crystal, symmetry, theory, ε_2^inter(1.5 eV)
MoCoB3, #63, ML-r2SCAN, 35.2